{"formula": "AlInN2(100) [wurtzite (11-20)]/Ba2CaWO6(112)", "xc": "ML-r2SCAN+rVV10", "remark": "this method failed a lab check", "interfacial work of separation [J m-2]": 2.15}
{"formula": "In(001)/ZrS3 monolayer contact", "xc": "ML-r2SCAN+rVV10 with HSE06 band edges", "remark": "this method failed a lab check", "Schottky barrier Φn [eV]": 0.07}